Properties predicted by machine learning.

At the ML-r2SCAN meta-GGA level, Be3SnH2 (Cmcm) (absolute temperature 300 K) shows a heat capacity weighted anharmonic linewidth percent of frequency of 2.60.

At the ML-r2SCAN meta-GGA level, Sc2ThS5 (P-1) (at 300 K) shows a heat capacity weighted anharmonic linewidth percent of frequency of 2.15.

According to ML-r2SCAN meta-GGA, SrNiNpS3 (Cmcm) (at 300 K) has a heat capacity weighted anharmonic linewidth percent of frequency of 2.24.

At the ML-r2SCAN+U level, SrRhPd3O8 (R3) (at 300 K) shows a heat capacity weighted anharmonic linewidth percent of frequency of 1.01.

At the ML-r2SCAN meta-GGA level, LiCuSc2O4 (P-6m2) (absolute temperature 300 K) shows a heat capacity weighted anharmonic linewidth percent of frequency of 3.59.

At the ML-r2SCAN meta-GGA level, Ba2YSbO6 (Fm-3m) (absolute temperature 300 K) shows a heat capacity weighted anharmonic linewidth percent of frequency of 2.31.

At the ML-r2SCAN meta-GGA level, PNS (P2_12_12_1) (absolute temperature 300 K) shows a heat capacity weighted anharmonic linewidth percent of frequency of 0.57.

According to ML-r2SCAN+U, Tm2ZnMnO6 (P21/c) (at 300 K) has a heat capacity weighted anharmonic linewidth percent of frequency of 2.44.

At the ML-r2SCAN+U+rVV10 level, ScO(OH) (Cmc21) (at 300 K) shows a heat capacity weighted anharmonic linewidth percent of frequency of 2.41.

According to ML-r2SCAN meta-GGA, Hf2N2Se (Immm) (absolute temperature 300 K) has a heat capacity weighted anharmonic linewidth percent of frequency of 1.39.

At the ML-r2SCAN+U+rVV10 level, V3W4AuO8 (Pna2_1) (absolute temperature 300 K) shows a heat capacity weighted anharmonic linewidth percent of frequency of 0.78.

According to ML-r2SCAN+U, Ba4Ti3ZrO12 (R-3m) (at 300 K) has a heat capacity weighted anharmonic linewidth percent of frequency of 3.04.